ML-estimated c-axis length of Rb3P (P63/mmc) at 300 K: 7.88 Angstrom
NaSr3MnO6 [R-3c]: ML-estimated unit-cell parameter c = 8.0 Å